Learned estimates of DFT results for real and hypothetical materials (not simulated directly):

ML-r2SCAN meta-GGA run on Sr10Ca12La8Rh5 in F-43m finished: DOS at EF = 0.86 per eV per atom
ML-r2SCAN meta-GGA run on Mg2CuGa16 in R3m finished: DOS at EF = 0.345 per eV per atom
ML-r2SCAN meta-GGA run on Mg2Sc5In3Sn5 in Pmm2 finished: DOS at EF = 0.490 per eV per atom
ML-r2SCAN meta-GGA run on CaW3B2 in P6/mmm finished: DOS at EF = 0.517 per eV per atom
ML-r2SCAN meta-GGA run on ordered Hf0.8Zr0.2In in I4mm finished: DOS at EF = 0.534 per eV per atom
ML-r2SCAN meta-GGA run on ScFePRu2 in P2_1 finished: DOS at EF = 0.437 per eV per atom
ML-r2SCAN meta-GGA run on Hf3Mn2Co in P4/mmm finished: DOS at EF = 0.669 per eV per atom
ML-r2SCAN meta-GGA run on DyNiBi in P-62m finished: DOS at EF = 0.211 per eV per atom
ML-r2SCAN+rVV10 run on Ta2NiTe5 in Cmcm finished: DOS at EF = 0.196 per eV per atom
ML-r2SCAN meta-GGA run on ZrRh2Al in Fm-3m finished: DOS at EF = 0.704 per eV per atom
ML-r2SCAN meta-GGA run on Ba2Pd3TiSb4 in P-4m2 finished: DOS at EF = 0.368 per eV per atom
ML-r2SCAN meta-GGA run on Ru3Au2 in P4/mmm finished: DOS at EF = 0.72 per eV per atom
ML-r2SCAN meta-GGA run on TiNb4Mn5 in P4/mmm finished: DOS at EF = 0.341 per eV per atom
ML-r2SCAN meta-GGA run on TiTaCS2 in Pnma finished: DOS at EF = 0.283 per eV per atom
ML-r2SCAN meta-GGA run on Sc6Mn8Rh4Au9C9 in P-62m finished: DOS at EF = 0.381 per eV per atom
ML-r2SCAN meta-GGA run on Ba2CoRh4Sb3 in P-4m2 finished: DOS at EF = 0.543 per eV per atom